Estimated by a model fitted to DFT

We ran surrogate r2SCAN+rVV10 on a film of Dy(0001) [P63/mmc] on Re(0001) [P63/mmc] and found that its ideal work of separation is 3.95 J/m2.
We ran surrogate r2SCAN+rVV10 on the Mg(0001)–YB2(10−11) (aluminium diboride structure) interface (remark: this method has passed no lab check, and failed one on pairs that react) and found that its ideal work of separation is 1.64 J/m2.
We ran surrogate r2SCAN+rVV10 on a film of Nb4N5(100) [I4/m] on TaRu(110) [P4/mmm] and found that its ideal work of separation is 3.7 J/m2.
We ran surrogate r2SCAN+rVV10 on a film of TaO2(110) [P42/mnm] on ScPt(110) [Pm-3m] and found that its ideal work of separation is 1.9 J/m2.
We ran surrogate r2SCAN+rVV10 on Fm-3m TaC(100) on Cmmm Ta5B6(010) and found that its ideal work of separation is 5.2 J/m2.
When a film of CsPbBr3(110) [Pm-3m] on Sr2Nb2O7(010) [Cmc21] is calculated with surrogate r2SCAN+rVV10, the ideal work of separation is 0.42 J/m2.
We ran surrogate r2SCAN+rVV10 on the Pd(001)–AlPO4(10−12) (berlinite structure) interface (remark: this method failed a lab check: a work of adhesion's change between two substrates) and found that its ideal work of separation is 0.8 J/m2.
When Fm-3m Pt(100) on Imm2 Cu2GeTe3(121) is calculated with surrogate r2SCAN+rVV10, the ideal work of separation is 2.98 J/m2.